These calculated values have been blurred a little, so none is exact

[approximate HSE06 hybrid DFT] monoclinic HfO2 (space group P21/c), F on O's site next to a vacancy of O: binding energy ((F_O-V_O)^{-2} formed from F_O^{0} + V_O^{-2}, energy cost of separating the pair) = 0.31 eV
[approximate HSE06 hybrid DFT] beta-Ga2O3, complex of lithium incorporated on the gallium sublattice and lithium incorporated on the gallium sublattice (remark: Li_Ga–Li_Ga(-4) may not be converged): binding energy ((Li_Ga-Li_Ga)^{-4} formed from Li_Ga^{-2} + Li_Ga^{-2}, energy cost of separating the pair) = -1.63 eV